Rough figures, taken from calculations and perturbed at random

monoclinic HfO2, Lu on Hf's site next to Si on Hf's site by approximate HSE06 -> reaction energy gain for Lu_Hf(-1) + Si_Hf(0) → Lu_Hf–Si_Hf(-1) 0.72 eV
α-quartz SiO2, one Mg atom in place of a host Si atom and N substituting for O on neighbouring sites by approximate HSE06 (remark: Mg_Si–N_O can rearrange into a lower defect) -> -1/-2 thermodynamic level (from VBM) 4.97 eV
zinc-blende BAs, interstitially diffusing Hf, q = +2 by approximate HSE06 -> hopping barrier for long-range diffusion (in all three dimensions) 2.41 eV
rhombohedral LaAlO3 [R-3c], strontium on the lanthanum site paired with a vacant lanthanum site by approximate HSE06 -> charge-conserving binding energy for Sr_La(-1) + v_La(-2) → Sr_La–v_La(-3) -0.52 eV
alpha-Ge, complex of a Ga_Ge substitution and a hydrogen interstitial by approximate HSE06 -> binding energy (positive if they attract) (between neutral defects) 1.66 eV
4H-SiC, Ga on Si's site next to Sc on Si's site by approximate HSE06 -> complex binding energy with E_F at the valence band's top 0.46 eV
monoclinic ZrO2 [P21/c], nearest-neighbor pair of an extra, interstitial O atom and substitutional Ge on the Zr sublattice by approximate HSE06 -> binding energy (positive if they attract) (Fermi level at the host's own trapped hole's level) 0.34 eV
alpha-GaN, substitutional Si on the Ga site next to F occupying one N site by approximate HSE06 -> binding energy when E_F lies at the valence band's top -1.09 eV
Nb, C in interstitial configuration, bcc by approximate r2SCAN -> migration barrier (in all three dimensions) 1.25 eV
silicon, interstitial C beside Te replacing a Si atom by approximate HSE06 (remark: the host may rearrange around Te_Si–C_i(+1)) -> E(+2/+1) − E_VBM 0.58 eV
2H-AlN, Ti on the Al sublattice adjacent to Ge at a site normally held by Al by approximate HSE06 -> binding energy (positive if they attract) (between neutral defects) 1.39 eV
corundum (Al2O3), one Ti atom in place of a host Al atom and Ge on the Al sublattice on neighbouring sites by approximate HSE06 -> +1/-1 charge-state transition energy above the VBM 5.96 eV
rock-salt MgO, F substituting for O paired with a H interstitial by approximate HSE06 -> pair binding energy (F_O(+1) + H_i(-1) → F_O–H_i(0)) 1.88 eV
beta-Ga2O3, substitutional Li on the Ga sublattice next to a Zn_Ga substitution by approximate HSE06 -> binding energy of the pair in charge state -2 -0.03 eV
cubic Y2O3 [Ia-3], H_i-O_i complex by approximate HSE06 -> binding energy with pair and constituents neutral 2.79 eV
bulk 2H-WS2, W vacancy beside a Re atom occupying a W site by approximate HSE06 (remark: Re_W–v_W(-3) may not be converged; the donor level of Re_W is probably too deep; v_W(-3) may not be converged) -> binding energy of the complex formed via Re_W(0) + v_W(-3) → Re_W–v_W(-3) 1.35 eV